* Ag4HgGe2S7 (Cc), Ba on Ag's site, in the growth that favours it most: ML-r2SCAN with HSE06 band edges (remark: further charges may be stable) defect formation energy ΔHD,q (q = +1, EF = EV) -0.08 eV
* Mg2GeO4 (Pnma), interstitial H, in the growth that favours it most: ML-r2SCAN with HSE06 band edges (remark: further charges may be stable) defect formation energy ΔHD,q (q = +1, EF = EV) -1.98 eV
* α-Li3BO3, F-on-O substitution, in the growth environment that most promotes this defect: ML-r2SCAN with HSE06 band edges (remark: further charges may be stable) defect formation energy ΔHD,q (q = +1, EF = EV) -2.52 eV
* cubic BInO3 (F-43m, cubic), O interstitial, in the growth environment that most promotes this defect: ML-r2SCAN with HSE06 band edges (remark: further charges may be stable) defect formation energy ΔHD,q (q = +1, EF = EV) 2.60 eV
* hexagonal GaN (P63mc, hexagonal), Cr-on-Ga substitution, in the growth environment that most promotes this defect: ML-r2SCAN with HSE06 band edges (remark: further charges may be stable) defect formation energy ΔHD,q (q = +1, EF = EV) -0.71 eV
* monoclinic Y7GdCs2Te4Se9 (C2/m, monoclinic), Zr-on-Y substitution, in the growth environment that most promotes this defect: ML-r2SCAN with HSE06 band edges (remark: further charges may be stable) defect formation energy ΔHD,q (q = +1, EF = EV) -0.99 eV
* orthorhombic TaScO4 (Pnc2, orthorhombic), Mo-on-Ta substitution, in the growth environment that most promotes this defect: ML-r2SCAN with HSE06 band edges (remark: further charges may be stable) defect formation energy ΔHD,q (q = +1, EF = EV) -2.69 eV
* tetragonal ordered Cd0.2Zn0.8Se (I-4m2, tetragonal), Sc-on-Zn substitution, in the growth environment that most promotes this defect: ML-r2SCAN with HSE06 band edges (remark: further charges may be stable) defect formation energy ΔHD,q (q = +1, EF = EV) -0.55 eV
* Al4SnS7 (Pc), S vacancy, in the growth that favours it most: ML-r2SCAN+rVV10 with HSE06 band edges (remark: further charges may be stable) defect formation energy ΔHD,q (q = +1, EF = EV) 0.82 eV
* Ra2YSbO6 (Fmm2), La on Ra's site, in the growth that favours it most: ML-r2SCAN with HSE06 band edges (remark: further charges may be stable) defect formation energy ΔHD,q (q = +1, EF = EV) -2.42 eV
* CuInZrSe3 (Cmcm), interstitial H, in the growth that favours it most: ML-r2SCAN with HSE06 band edges (remark: further charges may be stable) defect formation energy ΔHD,q (q = +1, EF = EV) 1.06 eV
* tetragonal CaLi2GeO4 (I-42m, tetragonal), As-on-Ge substitution, in the growth environment that most promotes this defect: ML-r2SCAN with HSE06 band edges (remark: further charges may be stable) defect formation energy ΔHD,q (q = +1, EF = EV) -3.24 eV
* monoclinic Al2Ag2SeS3 (C2, monoclinic), Rh-on-S substitution, in the growth environment that most promotes this defect: ML-r2SCAN with HSE06 band edges (remark: further charges may be stable) defect formation energy ΔHD,q (q = +1, EF = EV) 1.77 eV
* monoclinic Fe2HoSrPO8 (C2/c, monoclinic), Fe interstitial, in the growth environment that most promotes this defect: ML-r2SCAN with HSE06 band edges (remark: further charges may be stable) defect formation energy ΔHD,q (q = +1, EF = EV) 0.51 eV
* Sr21La2W8O49 (R-3), interstitial H, in the growth that favours it most: ML-r2SCAN with HSE06 band edges (remark: further charges may be stable) defect formation energy ΔHD,q (q = +1, EF = EV) -2.17 eV
* monoclinic Sn2Hf3Se8 (C2/m, monoclinic), Nb-on-Hf substitution, in the growth environment that most promotes this defect: ML-r2SCAN+rVV10 with HSE06 band edges (remark: further charges may be stable) defect formation energy ΔHD,q (q = +1, EF = EV) 0.27 eV
* monoclinic V2Pb2O7 (C2/m, monoclinic), Mo-on-vanadium substitution, in the growth environment that most promotes this defect: ML-r2SCAN with HSE06 band edges (remark: further charges may be stable) defect formation energy ΔHD,q (q = +1, EF = EV) -2.03 eV
* orthorhombic Ga4CaTe7 (Pmn21, orthorhombic), Ga vacancy defect, in the growth environment that most promotes this defect: ML-r2SCAN with HSE06 band edges (remark: further charges may be stable) defect formation energy ΔHD,q (q = +1, EF = EV) 0.99 eV
* triclinic Sm2Cs2SiGeS8 (P-1, triclinic), Mg-on-Sm substitution, in the growth environment that most promotes this defect: ML-r2SCAN+rVV10 with HSE06 band edges (remark: further charges may be stable) defect formation energy ΔHD,q (q = +1, EF = EV) 0.50 eV
* monoclinic Bi8Be8Sr16PN7 (P21, monoclinic), Bi vacancy defect, in the growth environment that most promotes this defect: ML-r2SCAN+rVV10 with HSE06 band edges (remark: further charges may be stable) defect formation energy ΔHD,q (q = +1, EF = EV) 0.67 eV
* NaLi15O8 (F-43m), Li vacancy, in the growth that favours it most: ML-r2SCAN with HSE06 band edges (remark: further charges may be stable) defect formation energy ΔHD,q (q = +1, EF = EV) 1.40 eV
* Ag2ZnSnTe2S2 (C2), Cl on S's site, in the growth that favours it most: ML-r2SCAN+rVV10 with HSE06 band edges (remark: further charges may be stable) defect formation energy ΔHD,q (q = +1, EF = EV) 0.42 eV
* In3PO4 (P63), interstitial Li, in the growth that favours it most: ML-r2SCAN with HSE06 band edges (remark: further charges may be stable) defect formation energy ΔHD,q (q = +1, EF = EV) 0.89 eV
* orthorhombic ScLaO3 (Pnma, orthorhombic), Sc-on-La antisite defect, in the growth environment that most promotes this defect: ML-r2SCAN with HSE06 band edges (remark: further charges may be stable) defect formation energy ΔHD,q (q = +1, EF = EV) 0.60 eV